Estimated by a model fitted to DFT

[estimated r2SCAN+rVV10] Sc2C (01-11) [P-3m1] on top of BaGeF6 (11-20) [R-3m] (remark: this method failed a lab check: work of separation): work of separation = 1.6 J/m^2
[estimated r2SCAN+rVV10] Pmmn Cu3Al(021) on R-3m TlBiS2(0001) (remark: this method failed a lab check: work of separation): work of separation = 0.6 J/m^2
[estimated r2SCAN+rVV10] Si (110) [Fd-3m] on top of LaCrO3 (100) [Pnma]: work of separation = 2.3 J/m^2
[estimated r2SCAN+rVV10] Pd2Si (0001) [P-62m] on top of NbP (001) [I41md]: work of separation = 3.9 J/m^2
[estimated r2SCAN+rVV10] Cu (110) [Fm-3m] on top of CoSi2 (110) [Fm-3m]: work of separation = 3.1 J/m^2
[estimated r2SCAN+rVV10] TaC (100) [Fm-3m] on top of Pr (0001) [P63/mmc]: work of separation = 2.4 J/m^2
[estimated r2SCAN+rVV10] TiSi (001) [Pnma] on top of Rb2O (110) [Fm-3m] (remark: this method failed a lab check: work of separation): work of separation = 1.5 J/m^2
[estimated r2SCAN+rVV10] Sc2O3 (110) covered by Ce (111) (remark: this method failed a lab check: a work of adhesion's change between two substrates): work of separation = 1.6 J/m^2
[estimated r2SCAN+rVV10] Sc2C (01-11) [P-3m1] on top of TaRu (110) [P4/mmm]: work of separation = 3.5 J/m^2
[estimated r2SCAN+rVV10] P63/mmc LiO(0001) on Fm-3m Rb2Te(111): work of separation = 1 J/m^2
[estimated r2SCAN+rVV10] P6422 TaSi2(0001) on Fm-3m PbS(100) (remark: this method failed a lab check: work of separation): work of separation = 1.5 J/m^2
[estimated r2SCAN+rVV10] ScPO4 (100) [I41/amd] on top of Sr2PdO3 (101) [Immm]: work of separation = 0.7 J/m^2
[estimated r2SCAN+rVV10] NiSi2 (111) [Fm-3m] on top of CuAlSe2 (101) [I-42d] (remark: this method failed a lab check: work of separation): work of separation = 1.1 J/m^2
[estimated r2SCAN+rVV10] Hf2Te (001) [C2/m] on top of NbRh3 (100) [Pm-3m]: work of separation = 2.7 J/m^2
[estimated r2SCAN+rVV10] Zr2Se (010) [Pnnm] on top of GaGeTe (0001) [R-3m] (remark: this method failed a lab check: work of separation): work of separation = 1.3 J/m^2
[estimated r2SCAN+rVV10] Hf(0001) on AlPO4(10−12) (berlinite structure) (remark: this method failed a lab check: a work of adhesion's change between two substrates): work of separation = 1.9 J/m^2
[estimated r2SCAN+rVV10] TaB (111) covered by Au (001) (remark: this method has passed no lab check, and failed one on pairs that react): work of separation = 3.3 J/m^2
[estimated r2SCAN+rVV10] HfRu (100) [Pm-3m] on top of AlSb (110) [F-43m] (remark: this method failed a lab check: work of separation): work of separation = 3.4 J/m^2
[estimated r2SCAN+rVV10] Mo (110) [Im-3m] on top of CoAsS (100) [Pca21] (remark: this method failed a lab check: work of separation): work of separation = 3.2 J/m^2
[estimated r2SCAN+rVV10] Co2AlSi2 (0001) [P-3m1] on top of YOF (0001) [R-3m] (remark: this method failed a lab check: work of separation): work of separation = 0.6 J/m^2
[estimated r2SCAN+rVV10] InS (010) [Pnnm] on top of AlAs (110) [F-43m]: work of separation = 1.3 J/m^2
[estimated r2SCAN+rVV10] CoPt (101) [P4/mmm] on top of Ge (110) [Fd-3m] (remark: this method failed a lab check: work of separation): work of separation = 2.8 J/m^2
[estimated r2SCAN+rVV10] Nb2C (0001) covered by Al (111) (remark: this method has passed no lab check, and failed one on pairs that react): work of separation = 3.9 J/m^2
[estimated r2SCAN+rVV10] WSi2 (101) [I4/mmm] on top of HoHg (110) [Pm-3m]: work of separation = 2.8 J/m^2
[estimated r2SCAN+rVV10] P4/mmm CuAu(001) on Pnma Sb2S3(100) (remark: this method failed a lab check: work of separation): work of separation = 1.6 J/m^2
[estimated r2SCAN+rVV10] Imma BaAg2(112) on Pm-3m YZn(110): work of separation = 1.6 J/m^2
[estimated r2SCAN+rVV10] Cu3Au (100) [Pm-3m] on top of CoGe (100) [C2/m]: work of separation = 2.9 J/m^2
[estimated r2SCAN+rVV10] SrGa4 (103) [I4/mmm] on top of Y4C5 (110) [Pbam]: work of separation = 1.5 J/m^2
[estimated r2SCAN+rVV10] Si-ended Ti3SiC2 (0001) covered by Pt (111) (remark: this method has passed no lab check, and failed one on pairs that react): work of separation = 4.7 J/m^2
[estimated r2SCAN+rVV10] FeNi3 (100) [Pm-3m] on top of CaMg2N2 (0001) [P-3m1] (remark: this method failed a lab check: work of separation): work of separation = 1.4 J/m^2
[estimated r2SCAN+rVV10] La2O2S (01-11) [P-3m1] on top of La2O2Se (01-11) [P-3m1]: work of separation = 1.5 J/m^2
[estimated r2SCAN+rVV10] Ba2NF (10-14) [R-3m] on top of BN (100) [F-43m]: work of separation = 2.3 J/m^2